Estimated by a model fitted to DFT

crystal & symmetry & case & theory & migration barrier [eV] \\
\hline
zirconia & P2$_1$/c & interstitial germanium (Ge$_{\mathrm{i}}$) diffusion, monoclinic, doubly positive & estimated DFT-r2SCAN & 2.87 \\
silicon carbide & F$\bar{4}$3m & interstitial zirconium (Zr$_{\mathrm{i}}$) diffusion, 3C, singly positive & surrogate DFT-HSE06 & 1.89 \\
ZnTe & F-43m & Mo migration by the interstitial mechanism, zinc-blende, charge 0 & ML-predicted DFT-HSE06 & 1.05 \\
zinc selenide & - & diffusion of the Sc$_{\mathrm{Zn}}$-V$_{\mathrm{Zn}}$ complex, singly negative & ML-predicted DFT-HSE06 & 1.45 \\